Formula & Functional & Remark & Modulus of elasticity [GPa] \\
\hline
amorphous B52Hf48 oxide & ML-r²SCAN+rVV10 & a learned potential made the glass & 95 \\
non-crystalline HfO$_{2}$-MgO-SiO$_{2}$-Al$_{2}$O$_{3}$ (molar ratio 76.5:15.3:6.1:2) & ML-r²SCAN+rVV10 & a learned potential made the glass & 144 \\
non-crystalline Al$_{2}$O$_{3}$-SiO$_{2}$-B$_{2}$O$_{3}$ (molar ratio 58.2:36.1:5.7) & ML-r²SCAN+rVV10 & a learned potential made the glass & 123 \\
amorphous S5Te95 & ML-r²SCAN+rVV10 & a learned potential made the glass & 19 \\
non-crystalline Ga$_{49}$Se$_{35}$As$_{16}$ & ML-r²SCAN+rVV10 & a learned potential made the glass & 55 \\
non-crystalline Si$_{0.43}$Y$_{0.26}$Al$_{0.24}$B$_{0.07}$O$_{1.14}$N$_{0.38}$ & ML-r²SCAN+rVV10 & a learned potential made the glass & 117 \\
amorphous Ta60Ni29Na11 oxide & ML-r²SCAN+rVV10 & a learned potential made the glass & 91 \\
a-Bi$_{73}$Sb$_{15}$Si$_{12}$ & ML-r²SCAN+rVV10 & a learned potential made the glass & 29 \\
non-crystalline BaO-HfO$_{2}$-SrO (molar ratio 40:32:28) & ML-r²SCAN+rVV10 & a learned potential made the glass & 57 \\
non-crystalline Ge$_{57}$S$_{31}$Sb$_{12}$ & ML-r²SCAN+rVV10 & a learned potential made the glass & 50 \\
amorphous Hf78B14Si8 oxide & ML-r²SCAN+rVV10 & a learned potential made the glass & 131 \\
non-crystalline Zr$_{0.74}$Hf$_{0.18}$Si$_{0.08}$O$_{1.13}$N$_{0.58}$ & ML-r²SCAN+rVV10 & a learned potential made the glass & 148 \\
non-crystalline MgO-La$_{2}$O$_{3}$-Ta$_{2}$O$_{5}$ (molar ratio 64.9:18.2:16.9) & ML-r²SCAN+rVV10 & a learned potential made the glass & 103 \\
non-crystalline S$_{52}$Ge$_{25}$Ta$_{23}$ & ML-r²SCAN+rVV10 & a learned potential made the glass & 45 \\
amorphous Sn38Ga26In24W12 oxide & ML-r²SCAN+rVV10 & a learned potential made the glass & 108 \\
a-Co$_{60}$Ni$_{26}$Hf$_{14}$ & ML-r²SCAN & a learned potential made the glass; the modulus is about 15% above a fully relaxed glass's & 146 \\
non-crystalline Se$_{64}$As$_{25}$Ge$_{11}$ & ML-r²SCAN+rVV10 & a learned potential made the glass & 14 \\
amorphous Si67Ge25Mg4B4 oxide & ML-r²SCAN+rVV10 & a learned potential made the glass & 60 \\
non-crystalline SiO$_{2}$-doped TeO$_{2}$ (12 mol% SiO$_{2}$) & ML-r²SCAN+rVV10 & a learned potential made the glass & 47 \\
non-crystalline In$_{2}$O$_{3}$-SnO$_{2}$-Al$_{2}$O$_{3}$ (molar ratio 35.4:61.1:3.5) & ML-r²SCAN+rVV10 & a learned potential made the glass & 118 \\
amorphous Hf52Al25Si23 oxide & ML-r²SCAN+rVV10 & a learned potential made the glass & 126 \\
non-crystalline Ga$_{20}$S$_{50}$Sb$_{30}$ & ML-r²SCAN+rVV10 & a learned potential made the glass & 32 \\
non-crystalline Se$_{63}$Ag$_{21}$Ga$_{16}$ & ML-r²SCAN+rVV10 & a learned potential made the glass & 31 \\
non-crystalline S$_{78}$Pb$_{22}$ & ML-r²SCAN+rVV10 & a learned potential made the glass & 16 \\